Values estimated by a neural network for real and hypothetical materials (not simulated directly).

the amorphous HfO2–crystalline Hf3TiC4 interface, interfacial oxygen 2 nm⁻² was studied in ML-r2SCAN meta-GGA (remark: a learned potential made the glass), where its work of separation W_sep without relaxation equals 3.92 J m⁻².

Within ML-r2SCAN meta-GGA, the amorphous Al2O3–Hf3Al interface (remark: a learned potential made the glass) is found to have a work of separation W_sep without relaxation of 3.04 J m⁻².

the amorphous ZrO2–AlV interface was studied in ML-r2SCAN meta-GGA (remark: a learned potential made the glass), where its work of separation W_sep without relaxation equals 2.20 J m⁻².

the amorphous HfO2–crystalline Ru3Tc interface was studied in ML-r2SCAN meta-GGA (remark: a learned potential made the glass), where its work of separation W_sep without relaxation equals 1.79 J m⁻².

the amorphous ZrO2–AlAu interface, interfacial oxygen 4.5 nm⁻² was studied in ML-r2SCAN meta-GGA (remark: a learned potential made the glass), where its work of separation W_sep without relaxation equals 3.62 J m⁻².

the amorphous ZrO2–Mn3Sr interface was studied in ML-r2SCAN meta-GGA (remark: a learned potential made the glass), where its work of separation W_sep without relaxation equals 2.57 J m⁻².

Tc3Pt on amorphous HfSiO4 with 2 O/nm² between them was studied in ML-r2SCAN meta-GGA (remark: a learned potential made the glass), where its work of separation W_sep without relaxation equals 1.38 J m⁻².

Within ML-r2SCAN meta-GGA, the amorphous Al2O3–crystalline AuPbN2 interface (remark: a learned potential made the glass) is found to have a work of separation W_sep without relaxation of 0.93 J m⁻².

Within ML-r2SCAN meta-GGA, the amorphous SiO2–Ca3V interface (remark: a learned potential made the glass) is found to have a work of separation W_sep without relaxation of 3.11 J m⁻².

Within ML-r2SCAN meta-GGA, the amorphous SiO2–TaSb interface (remark: a learned potential made the glass) is found to have a work of separation W_sep without relaxation of 0.10 J m⁻².

Within ML-r2SCAN meta-GGA, the amorphous Al2O3–Rh3Lu interface (remark: a learned potential made the glass) is found to have a work of separation W_sep without relaxation of 2.40 J m⁻².

Within ML-r2SCAN meta-GGA, the amorphous HfO2–crystalline Ti3HfN4 interface (remark: a learned potential made the glass) is found to have a work of separation W_sep without relaxation of 2.01 J m⁻².